Learned estimates of DFT results for real and hypothetical materials (not calculations)

Crystal, Symmetry, Functional, Hole effective mass [m0]
Os2Ga3Li6O12, C2/m, ML-r2SCAN meta-GGA, 4.8
GaBa3GeAs2S11, I2_12_12_1, ML-r2SCAN+rVV10, 4.8
NiKH3, P6_3/mmc, ML-r2SCAN meta-GGA, 1.06
Si13H13NOS, P-1, ML-r2SCAN+rVV10, 2.71
C4H6O6, P-1, ML-r2SCAN+rVV10, 6.9
Na2BaTe2, P-3m1, ML-r2SCAN+rVV10, 1.08
ThBaTe3, Pnma, ML-r2SCAN meta-GGA, 0.77
ordered Sr0.75Ca0.25MgAsBr, P-1, ML-r2SCAN+rVV10, 1.22